{"formula": "ZrMn2Si2", "sg": "I4/mmm, tetragonal", "xc": "ML-DFT (r2SCAN)", "volume-normalized absorption cross section of a small nanosphere in water (400–700 nm) [μm²/μm³]": 15.2}
{"formula": "Mg3Pd9Cu2", "sg": "Immm, orthorhombic", "xc": "ML-DFT (r2SCAN)", "volume-normalized absorption cross section of a small nanosphere in water (400–700 nm) [μm²/μm³]": 19.1}
{"formula": "LaSc3Ga4", "sg": "Pmma, orthorhombic", "xc": "ML-DFT (r2SCAN)", "volume-normalized absorption cross section of a small nanosphere in water (400–700 nm) [μm²/μm³]": 13.8}
{"formula": "Sr5RuCu2", "sg": "Pbam", "xc": "ML-DFT (r2SCAN)", "volume-normalized absorption cross section of a small nanosphere in water (400–700 nm) [μm²/μm³]": 29.3}
{"formula": "Y2Ni3Al9", "sg": "Cmcm, orthorhombic", "xc": "ML-DFT (r2SCAN)", "volume-normalized absorption cross section of a small nanosphere in water (400–700 nm) [μm²/μm³]": 10.3}
{"formula": "Ba4MgGa2Cu", "sg": "P-6m2, hexagonal", "xc": "ML-r²SCAN+rVV10", "volume-normalized absorption cross section of a small nanosphere in water (400–700 nm) [μm²/μm³]": 30.6}
{"formula": "AgZn4Al2", "sg": "R-3m, rhombohedral", "xc": "ML-DFT (r2SCAN)", "volume-normalized absorption cross section of a small nanosphere in water (400–700 nm) [μm²/μm³]": 4.35}
{"formula": "Y4PdAs3", "sg": "Pmm2", "xc": "ML-DFT (r2SCAN)", "volume-normalized absorption cross section of a small nanosphere in water (400–700 nm) [μm²/μm³]": 13.0}
{"formula": "BaAg4As2", "sg": "R-3m, rhombohedral", "xc": "ML-DFT (r2SCAN)", "volume-normalized absorption cross section of a small nanosphere in water (400–700 nm) [μm²/μm³]": 12.8}
{"formula": "BaRh2Cu4", "sg": "I4/mmm, tetragonal", "xc": "ML-DFT (r2SCAN)", "volume-normalized absorption cross section of a small nanosphere in water (400–700 nm) [μm²/μm³]": 17.7}
{"formula": "Ga4SbTeSe2", "sg": "Imma, orthorhombic", "xc": "ML-r²SCAN+rVV10", "volume-normalized absorption cross section of a small nanosphere in water (400–700 nm) [μm²/μm³]": 12.0}
{"formula": "Sm2Te5", "sg": "Cmcm, orthorhombic", "xc": "ML-r²SCAN+rVV10", "volume-normalized absorption cross section of a small nanosphere in water (400–700 nm) [μm²/μm³]": 19.6}
{"formula": "Nd2Co2Ge", "sg": "Immm", "xc": "ML-DFT (r2SCAN)", "volume-normalized absorption cross section of a small nanosphere in water (400–700 nm) [μm²/μm³]": 14.8}
{"formula": "Ta2Ni3Cd", "sg": "P6_3/mmc, hexagonal", "xc": "ML-DFT (r2SCAN)", "volume-normalized absorption cross section of a small nanosphere in water (400–700 nm) [μm²/μm³]": 13.4}
{"formula": "Sn6Ni3O2N", "sg": "C2/m, monoclinic", "xc": "ML-DFT (r2SCAN)", "volume-normalized absorption cross section of a small nanosphere in water (400–700 nm) [μm²/μm³]": 14.2}
{"formula": "Mn6NbIr5", "sg": "Immm", "xc": "ML-DFT (r2SCAN)", "volume-normalized absorption cross section of a small nanosphere in water (400–700 nm) [μm²/μm³]": 8.57}